# Learned estimates of DFT results for known or invented materials (not first-principles results)

crystal & space group & functional & result \\
\hline
Y2PdGe3 & P6/mmm, no. 191 & ML-DFT-r2SCAN & interband ε2 (3 eV) 13.6 \\
TlAlSe2 & I4/mcm, no. 140 & ML-r2SCAN+rVV10 & universal anisotropy index 0.75 \\